1. ScGePtSn (F-43m, No. 216): ML-DFT-r2SCAN interband ε2 (3 eV) 15.2